Estimated by a model fitted to DFT

Ama2 Sr2SnS4(100) on R-3m RbSmS2(0001); estimated r2SCAN+rVV10; work of separation: 0.68 J/m^2
Pd(110) on top of Ga2Se3(010); estimated r2SCAN+rVV10 (remark: this method failed a lab check: work of separation); work of separation: 2.13 J/m^2
WB(110) (α-MoB structure) with a Cr(110) overlayer; estimated r2SCAN+rVV10 (remark: this method has passed no lab check, and failed one on pairs that react); work of separation: 3.92 J/m^2
Ti5Si4(101) on top of Rb2O(110); estimated r2SCAN+rVV10 (remark: this method failed a lab check: work of separation); work of separation: 1.34 J/m^2
LiPd(10-10) on top of TiS3(001); estimated r2SCAN+rVV10 (remark: this method failed a lab check: work of separation); work of separation: 1.43 J/m^2
PtSb(10-11) on top of δ-NbN(100); estimated r2SCAN+rVV10; work of separation: 1.73 J/m^2
V2O5(001) (shcherbinaite structure) with a Pt(001) overlayer; estimated r2SCAN+rVV10 (remark: this method failed a lab check: a work of adhesion's change between two substrates); work of separation: 0.81 J/m^2
Ti2AlN(0001) on top of Th3N4(0001); estimated r2SCAN+rVV10 (remark: this method failed a lab check: work of separation); work of separation: 3.63 J/m^2
Co2FeAl(110) on top of InTe(111); estimated r2SCAN+rVV10; work of separation: 1.83 J/m^2
LaZn5(0001) on top of TiSb2(112); estimated r2SCAN+rVV10; work of separation: 2.07 J/m^2
Nb2B3(010) on top of BeO(11-20); estimated r2SCAN+rVV10 (remark: this method failed a lab check: work of separation); work of separation: 1.91 J/m^2
YbIn(100) on top of GdGaO3(001); estimated r2SCAN+rVV10 (remark: this method failed a lab check: work of separation); work of separation: 1.59 J/m^2
YPt3(110) on top of Sn(101); estimated r2SCAN+rVV10; work of separation: 3.4 J/m^2
Be(0001) on Li-ended LiAlO2(101) (γ-LiAlO2 structure); estimated r2SCAN+rVV10 (remark: this method failed a lab check: a work of adhesion's change between two substrates); work of separation: 0.72 J/m^2
ZnO(10−10) (wurtzite structure) with an Al(001) overlayer; estimated r2SCAN+rVV10 (remark: this method failed a lab check: a work of adhesion's change between two substrates); work of separation: 1.77 J/m^2
ferroelectric orthorhombic HfO2(100) on top of Sr4As2O(001); estimated r2SCAN+rVV10; work of separation: 1.37 J/m^2